Estimates, from a fitted model

# ML-estimated enthalpy of formation [eV atom⁻¹]; ML-estimated Young's modulus E [gigapascals]; ML-estimated highest Γ-point phonon frequency [cm⁻¹]
MgO<sub>2</sub>, -2.1 230 889
Rh<sub>3</sub>C, -0.01 240 559
Ba<sub>3</sub>BiAu<sub>2</sub>S<sub>4</sub>Cl<sub>7</sub>, -1.5 31 427
Sr<sub>3</sub>SeS<sub>6</sub>, -1.6 61 440
Au<sub>5</sub>Ga<sub>3</sub>, -0.16 73 186
Pd3Te4, -0.37 69 186
ScClO, -3.3 71 604
TbNaCs2Cl6, -2.5 28 273
Eu<sub>2</sub>Nb<sub>0.24</sub>W<sub>2.76</sub>O<sub>12</sub>, -2.7 110 995
Eu2Br2O, -2.7 50 287
RuMn2, -0.10 240 279
AlTe, -0.52 37 408
Bi<sub>2</sub>Ni, -0.02 56 179
La2Al, -0.32 54 206
La<sub>0.9</sub>Ba<sub>0.1</sub>B<sub>6.09</sub>, -0.53 310 1165
BH<sub>6</sub>O, -0.39 12 3128
HCdCl, -0.62 23 1496
KC3, 0.11 32 2333
AgSe, -0.10 30 201
Pa-3 AsO4, -0.58 35 1181
Hf<sub>0.92</sub>Y<sub>0.08</sub>O<sub>1.943</sub>, -3.9 240 760
Cs<sub>2</sub>PdBr<sub>4</sub>, -1.4 13 240
BiTe<sub>2</sub>, -0.11 44 142
GaOs, -0.13 260 228